# ML estimates for possibly hypothetical materials (not first-principles results)

## Ba₃MgGe₂O₈ in #164
ML-r2SCAN results
predicted VBM–CBM gap: 4.92 eV

## TaRu3C in Pm-3m, (110) surface
ML-r2SCAN results
WF: 4.29 eV

## Cu₂CaSiTeSe₃ in #26
ML-HSE06 results
enthalpy of formation: -0.79 eV atom⁻¹

## (114) Ni₅Ca₂As surface in #139
an ML model of the study of adsorption in HSE06+D4 (starting from r²SCAN+rVV10's structures) results
HSE06+D4 adsorption energy of oxygen: -1.36 eV

## Fe₂SiO₄ (ferrous orthosilicate) in #227, (111) surface
ML-r²SCAN+U results
surface formation energy: 1.26 J/m2

## (100) NaYP₄O₁₂ surface in #14, from the bulk band edges
ML-r2SCAN results
ionisation energy: 8.63 eV

## ErBi₂O₄Cl in #123
ML-r2SCAN results
hole mass: 1.07 mₑ

## Ti₂Al₃TlSiO₁₁ in #1
ML-GW (G₀W₀@r²SCAN) results
predicted VBM–CBM gap: 6.14 eV

## amorphous Sb37Ge13Ga14Te28Se8
an ML model of a learned potential results
mass density (ρ): 5.61 g/cc

## MgZn₃Se₄ in #121, Li on the Mg site, defect formation energy minimized over growth conditions
ML-r²SCAN with HSE06 band edges results
remark: further charges may be stable
formation energy (E_F = E_g/2): 0.01 eV

## interface between PtAl₂ and β-Ga₂O₃ (-201)
ML-r²SCAN with HSE06 band edges results
remark: this method failed a lab check
E_c − E_F at the interface: -0.23 eV

## Na₂PdCl₄ (sodium tetrachloropalladate(II)) in #123, (110) surface, from the bulk band edges
ML-r²SCAN+rVV10 results
ionisation energy: 5.41 eV